Pb2Bi2Sr2Se7 (Immm) / ML-GW (G₀W₀@r2SCAN) / predicted band gap E_g: 1.10 eV
dysprosium orthovanadate (P2/c), (0 1 0) slab / ML-DFT-r2SCAN (remark: 4f levels left out) / ionization potential: 7.73 eV
film of rhombohedral NaTlO2(10-14) on monoclinic Ta2O5(110) / ML-r2SCAN+rVV10 (remark: this method failed a lab check) / W_sep: 1.37 J/m2
SnNi4Yb2As3 (R3m), (10-11) slab / ML-DFT-r2SCAN / work function Φ: 3.62 eV
melt-quenched amorphous In0.42Mg0.26Ge0.23Zn0.09O1.44 / ML-DFT-r2SCAN (remark: a learned potential made the glass) / dielectric constant κ (static): 12.7
Sn2SrRb2Te4 (R-3m) / ML-r2SCAN+rVV10 / static dielectric constant κ: 37.5
Mo8MnCa3F40 (Cm) / ML-PBE0 / predicted band gap E_g: 2.82 eV
Lu2O2SiN2 (P-3m1), (10-10) slab, from the bulk band edges / ML-DFT-r2SCAN / ionization potential: 4.61 eV